# ML estimates

1. amorphous Ti-S-Te (38 at.% S and 22 at.% Te, balance Ti): ML-r2SCAN with HSE06's shift (remark: a learned potential made the glass; this method failed a lab check) estimated Tauc gap 1.7 eV
2. Sb(0001) on Y2SiO5(001) (X2 oxyorthosilicate structure): ML-r2SCAN+rVV10 with HSE06 band edges electron barrier 3.8 eV